Values estimated by a neural network for materials that may not exist:

Calculations on As4 O12 V1 in Pbcn with ML-r2SCAN+U shifted to the HSE06 gap yield an E<sub>onset</sub> (direct absorption, α = 1/μm) of 3.62 eV.

Calculations on O8 Pb1 Sn3 in I-42m with ML-r2SCAN shifted to the HSE06 gap yield an E<sub>onset</sub> (direct absorption, α = 1/μm) of 2.45 eV.

With ML-r2SCAN shifted to the HSE06 gap + spin-orbit coupling, we obtain for Cs1 N2 Pa1 in R-3 an E<sub>onset</sub> (direct absorption, α = 1/μm) of 2.85 eV.

With ML-r2SCAN shifted to the HSE06 gap, we obtain for Cl3 I1 Pb6 S4 in P222<sub>1</sub> an E<sub>onset</sub> (direct absorption, α = 1/μm) of 2.64 eV.

Calculations on Be1 Bi1 La1 S4 in Imma with ML-r2SCAN shifted to the HSE06 gap yield an E<sub>onset</sub> (direct absorption, α = 1/μm) of 2.70 eV.

With ML-r2SCAN+rVV10 shifted to the HSE06 gap, we obtain for At1 S1 Sb1 in Pnma an E<sub>onset</sub> (direct absorption, α = 1/μm) of 1.91 eV.

Calculations on H11 La1 O5 Si13 in P-1 with ML-r2SCAN+rVV10 shifted to the HSE06 gap yield an E<sub>onset</sub> (direct absorption, α = 1/μm) of 2.86 eV.

With ML-r2SCAN shifted to the HSE06 gap, we obtain for La10 Li1 O26 Rb1 Y2 in C2/m an E<sub>onset</sub> (direct absorption, α = 1/μm) of 5.01 eV.

With ML-r2SCAN+rVV10 shifted to the HSE06 gap, we obtain for At3 Br4 Se1 Ta3 in P3m1 an E<sub>onset</sub> (direct absorption, α = 1/μm) of 1.43 eV.

With ML-r2SCAN+U shifted to the HSE06 gap, we obtain for Lu4 Mn1 Mo1 O12 in C2 an E<sub>onset</sub> (direct absorption, α = 1/μm) of 2.11 eV.

With ML-r2SCAN+rVV10 shifted to the HSE06 gap, we obtain for Mg4 Pb9 Se12 Sn3 Te4 in P-1 an E<sub>onset</sub> (direct absorption, α = 1/μm) of 1.31 eV.

Calculations on Rb2Sc2PuS6 in C2/m with ML-r2SCAN+rVV10 shifted to the HSE06 gap yield an E<sub>onset</sub> (direct absorption, α = 1/μm) of 2.27 eV.

With ML-r2SCAN shifted to the HSE06 gap, we obtain for Li2 O4 Ru1 in P2<sub>1</sub>/c an E<sub>onset</sub> (direct absorption, α = 1/μm) of 2.18 eV.

Calculations on zinc indate in Fd-3m with ML-r2SCAN shifted to the HSE06 gap yield an E<sub>onset</sub> (direct absorption, α = 1/μm) of 3.32 eV.

Calculations on tin niobate in C2/c with ML-r2SCAN shifted to the HSE06 gap yield an E<sub>onset</sub> (direct absorption, α = 1/μm) of 2.74 eV.

Calculations on strontium orthostannate in I4/mmm with ML-r2SCAN shifted to the HSE06 gap yield an E<sub>onset</sub> (direct absorption, α = 1/μm) of 5.01 eV.

Calculations on Br3 Na1 Tl1 in R3 with ML-r2SCAN+rVV10 shifted to the HSE06 gap yield an E<sub>onset</sub> (direct absorption, α = 1/μm) of 2.35 eV.

Calculations on Ba3PbBr8 in I4/mmm with ML-r2SCAN+rVV10 shifted to the HSE06 gap yield an E<sub>onset</sub> (direct absorption, α = 1/μm) of 4.86 eV.

Calculations on scheelite-type NaBiMo<sub>2</sub>O<sub>8</sub> in I-4 with ML-r2SCAN shifted to the HSE06 gap yield an E<sub>onset</sub> (direct absorption, α = 1/μm) of 4.14 eV.

Calculations on BaPt(CN)<sub>4</sub>·4H<sub>2</sub>O in C2/c with ML-r2SCAN+rVV10 shifted to the HSE06 gap yield an E<sub>onset</sub> (direct absorption, α = 1/μm) of 3.24 eV.

Calculations on O4 S1 Sr2 W1 in Pbcm with ML-r2SCAN shifted to the HSE06 gap yield an E<sub>onset</sub> (direct absorption, α = 1/μm) of 3.45 eV.

Calculations on H4 I4 K7 Rb1 in Cmcm with ML-r2SCAN+rVV10 shifted to the HSE06 gap yield an E<sub>onset</sub> (direct absorption, α = 1/μm) of 4.73 eV.

With ML-r2SCAN shifted to the HSE06 gap, we obtain for As6 Mo1 Nd2 O24 Sn3 in I4<sub>1</sub>/acd an E<sub>onset</sub> (direct absorption, α = 1/μm) of 2.82 eV.

Calculations on Al1 In2 P5 Sb2 Sr6 in Cc with ML-r2SCAN+rVV10 shifted to the HSE06 gap yield an E<sub>onset</sub> (direct absorption, α = 1/μm) of 1.67 eV.